Machine-learning estimates, not calculations

Crystal; Theory; Work of separation [J m⁻²]
CuInS2(110) on monoclinic BiVO4(11-1); ML-r2SCAN+rVV10; 0.55